# Surrogate-model predictions for materials that may not exist (not first-principles results)

Crystal  Space group  Method  Estimated E<sub>gap</sub> [eV]
Na<sub>2</sub>CaTlSb<sub>3</sub>N<sub>2</sub>  I4mm, #107  ML-r2SCAN+rVV10  0.00
In<sub>7</sub>Sn<sub>8</sub>WCl<sub>40</sub>  P-1, #2  ML-HSE  1.71